{"formula": "tetragonal GaInCuAgTe4", "sg": "I-4", "case": "point defect La_In", "xc": "ML-r2SCAN+rVV10 with HSE06 band edges", "remark": "further charges may be stable", "trap level E_t − E_v (0/-1) [eV]": 1.28}